# Estimates from a network trained on simulations for known or invented materials

ML-r2SCAN+rVV10 with HSE06 band edges predicts that a Sr-for-Ag substitution in monoclinic AlBe2AgS4 (space group Pc) (in the growth that favours it most) (remark: further charges may be stable) has a formation energy with Fermi level in mid gap of 2.59 eV.

ML-r2SCAN with HSE06 band edges predicts that a Be-for-Al substitution in quartz-type aluminum arsenate (in the growth that favours it most) (remark: further charges may be stable) has a formation energy with Fermi level in mid gap of 1.07 eV.